compound & space group & theory & remark & result \\
\hline
InAs/In0.0625Al0.8125Ga0.125As0.1875Sb0.8125, strained to InAs (001) & - & ML-HSE06 + spin-orbit coupling & this method failed a lab check & Ec(In0.0625Al0.8125Ga0.125As0.1875Sb0.8125) - Ec(InAs) 1.35 eV \\
PbHfO3/BaZrO3 on Sr0.5Pb0.5ZrO3(001) & - & an ML model of a dielectric-dependent hybrid + spin-orbit coupling & this method failed a lab check & Ec(BaZrO3) - Ec(PbHfO3) 0.88 eV \\
Ga4Cu4Ba3 & C2/m, monoclinic & ML-r2SCAN meta-GGA & - & formation energy from the elements -0.26 eV atom⁻¹ \\
double-layer NbRuTe4 & - & ML-r²SCAN+rVV10 & this method failed a lab check & interfacial work of separation 0.372 J/m2 \\
Au2Ag2SiSe4 & I222, orthorhombic & ML-r²SCAN+rVV10 & - & CBM effective mass 0.30 m_0 \\
Be2LaSmO5 & Pna21, orthorhombic & ML-r2SCAN meta-GGA & - & static dielectric constant κ 23.3 \\
ScCu2YTeSe3 & Pm, monoclinic & ML-HSE06 hybrid DFT & - & predicted energy band gap 1.26 eV \\
(10-12) Sc surface & P63/mmc, hexagonal & ML-r²SCAN+D4 & - & work function φ 3.21 eV \\
amorphous Sb61Ta39 oxide & - & ML-r2SCAN meta-GGA & a learned potential made the glass & formation energy E_f -2.16 eV atom⁻¹ \\
(001) PaZrSb surface & P4/nmm, tetragonal & ML-r²SCAN+rVV10 & - & work function φ 3.15 eV \\
Ag3Fr4F10 & I4/mmm, tetragonal & ML-HSE06 hybrid DFT & - & predicted energy band gap 0.00 eV \\
Sr7Cu8MnO16 & I-4m2 & ML-r²SCAN+U & without LO-TO splitting & highest optical phonon frequency at Γ 623 cm^-1 \\